Machine-learning estimates, not calculations

When F-43m SiC(100) on F-43m BN(110) is calculated with ML-estimated r²SCAN+rVV10, the W_sep is 2.2 J m⁻².
When PdCoO2(0001) [R-3m] covered by NdSe(100) [Fm-3m] is calculated with ML-estimated r²SCAN+rVV10, the W_sep is 3.8 J m⁻².